Estimates for ideal, clean interfaces

Fm-3m Au(110) on Pnma NiGe(001); surrogate r2SCAN+rVV10; work of separation per unit area 2.3 J/m^2
TbMg(100) (Pm-3m) on FeRh(110) (Pm-3m); surrogate r2SCAN+rVV10; work of separation per unit area 3 J/m^2
LaZn5(10-10) (P6/mmm) on CaHBr(001) (P4/nmm); surrogate r2SCAN+rVV10 (remark: this method failed a lab check: work of separation); work of separation per unit area 0.4 J/m^2
Pt3Si(11-1) (C2/m) on RhSi(111) (P2_13); surrogate r2SCAN+rVV10; work of separation per unit area 3.6 J/m^2
In(110) (I4/mmm) on RbHoS2(0001) (R-3m); surrogate r2SCAN+rVV10 (remark: this method failed a lab check: work of separation); work of separation per unit area 0.3 J/m^2
wurtzite-structured GaN(11−20) with a Zn(0001) overlayer; surrogate r2SCAN+rVV10 (remark: this method failed its lab check); interface separation energy 1.3 J/m^2
La(100) (Fm-3m) on LaMg3(111) (Fm-3m); surrogate r2SCAN+rVV10; work of separation per unit area 1.5 J/m^2
cuprite-structured Cu2O(111) with a NiAl(110) overlayer; surrogate r2SCAN+rVV10 (remark: this method failed a lab check: a work of adhesion's change between two substrates); interface separation energy 2.2 J/m^2
V8N(100) (P4_2/mnm) on NbIr(110) (P4/mmm); surrogate r2SCAN+rVV10; work of separation per unit area 5.6 J/m^2
SiO2(001) (P4_12_12) on AgYTe2(100) (P-42_1m); surrogate r2SCAN+rVV10; work of separation per unit area 1.6 J/m^2
PtSi(100) (Pnma) on AuSn(10-11) (P6_3/mmc); surrogate r2SCAN+rVV10; work of separation per unit area 2 J/m^2
MnPt(101) (P4/mmm) on NbPd3(112) (I4/mmm); surrogate r2SCAN+rVV10; work of separation per unit area 4 J/m^2